crystal & symmetry & functional & estimated E$_{gap}$ [eV] \\
\hline
Pd2Ir2S5 & R-3m & ML-HSE06 & 0.00 \\
RbBa$_2$YTe$_4$ & Cmmm & ML-HSE06 & 2.09 \\